Cu(111) [Fm-3m]/CdS(110) [F-43m] stack; ML-r2SCAN+rVV10 with HSE06 band edges (remark: this method failed a lab check); n-type barrier height: 0.1 eV
Ti(10-10) [P63/mmc]/TeO2(110) [P41212] stack; ML-r2SCAN+rVV10 with HSE06 band edges (remark: this method failed a lab check); n-type barrier height: 1.5 eV
R-3c Ni3C(01-12) on P-3m1 ZrSe2(0001); ML-r2SCAN+rVV10 with HSE06 band edges (remark: this method failed a lab check); n-type barrier height: 0.2 eV
TiN(100) [Fm-3m]/ZrO2(210) [Pca21] stack, lattice match 2; ML-r2SCAN+rVV10 with HSE06 band edges (remark: this method failed a lab check); n-type barrier height: 1.2 eV
Zr3Al3C5(0001) [P63/mmc]/MoS2(0001) [R3m] stack; ML-r2SCAN+rVV10 with HSE06 band edges (remark: this method failed a lab check); n-type barrier height: 0.5 eV
MoSi2(110) [I4/mmm]/BaGeF6(10-10) [R-3m] stack, lattice match 4; ML-r2SCAN+rVV10 with HSE06 band edges (remark: this method failed a lab check); n-type barrier height: 1.6 eV
ThN(100) [Fm-3m]/CaO2H2(0001) [P-3m1] stack; ML-r2SCAN+rVV10 with HSE06 band edges (remark: this method failed a lab check); n-type barrier height: 0.8 eV
TiAlN2(001) [P4/mmm] [rock salt (100)]/RbLaO2(10-14) [R-3m] stack, lattice match 2; ML-r2SCAN+rVV10 with HSE06 band edges (remark: this method failed a lab check); n-type barrier height: 0.3 eV
P4/mmm MnIr(112) on F-43m AlSb(100); ML-r2SCAN+rVV10 with HSE06 band edges (remark: this method failed a lab check); n-type barrier height: 1.2 eV
Mo3B2(100) [P4/mbm]/XeF3(11-1) [P21/c] stack; ML-r2SCAN+rVV10 with HSE06 band edges (remark: this method failed a lab check); n-type barrier height: 1.6 eV
Ag(111) [Fm-3m]/AgGaTe2(101) [I-42d] stack; ML-r2SCAN+rVV10 with HSE06 band edges (remark: this method failed a lab check); n-type barrier height: 0.5 eV
Pmmn Cu3Sn(001) on R-3m Sr2NBr(10-14); ML-r2SCAN+rVV10 with HSE06 band edges (remark: this method failed a lab check); n-type barrier height: 1.5 eV